Estimates, from a fitted model

Columns: ML-estimated fundamental gap [eV]; ML-estimated enthalpy of formation [eV per atom]; ML-estimated characteristic Debye temperature [K]; ML-estimated bulk modulus [GPa]; ML-estimated thermal conductivity [W/(m K)]
CaH8F2O4 = 7.88, -1.66, 410, 32.4, 1.76
Y0.94Yb0.06N = 1.79, -1.94, 566, 175, 7.9
InP0.3Sb0.7 = 0.29, -0.20, 223, 54, 5.2
Cs1.7K0.3CuCl4 = 1.99, -1.70, 141, 16.0, 0.70
RbSbSe0.08Te1.92 = 0.51, -0.57, 142, 18.7, 0.493
Pt0.12Cu2.88LiSn2O6 = 2.20, -1.42, 381, 128, 3.77
C22H23BrS3.92Se0.08 = 2.27, 0.07, 252, 9.2, 2.97
As2 Li2 O9 W1 = 3.90, -1.90, 369, 52, 2.32